Crystal; Symmetry; Method; Vibrational free energy at 298 K [meV per atom]
Ra2CoF6; Cmce; ML-r²SCAN+U; -12
MgPtF6; R-3; ML-r²SCAN+U; 29
K3ReO2(AgN)4; P-1; ML-r²SCAN; -4
Ti2Ni21La6; Fm-3m; ML-r²SCAN; -26
SrSbO2Cl; Cmcm; ML-r²SCAN+U; 3
Rb2SrF4; I4/mmm; ML-r²SCAN; -39
Sc9AlGa2O18; P2_1/c; ML-r²SCAN; 51
Cu3Ag3Sb2W2S12; I222; ML-r²SCAN; -21
Rb2YInS4; I-4; ML-r²SCAN; -37
Li2Ca2AsP; R-3; ML-r²SCAN; 2
BaLi5; P6/mmm; ML-r²SCAN; -18
Mg3BaO4; P4/mmm; ML-r²SCAN; 33
KBNO4F; P-1; ML-r²SCAN; 70
Zn2CoF6; Cmce; ML-r²SCAN+U; 14
K2Ag2GeTe4; Fddd; ML-r²SCAN; -73
CeGeSn; Pmm2; ML-r²SCAN; -55
MgIrIn2; Cmcm; ML-r²SCAN; -39
MgLiO2; Pna21; ML-r²SCAN; 57
MoTe; Pnma; ML-r²SCAN; -31
ZrAg2P2; P-3m1; ML-r²SCAN; -26
LaAlSe3; Cmc2_1; ML-r²SCAN+rVV10; -32
Na3Rh3GeO8; R-3m; ML-r²SCAN; 45
HgMoO4; P21/c; ML-r²SCAN; 20
CsSCP; Pnma; ML-r²SCAN+rVV10; -6